The (100) face of Fe₃S₄ (space group Fd3̄m, no. 227) was studied in ML-RPBE, where its DFT-RPBE adsorption energy E_ads of H equals 0.06 eV.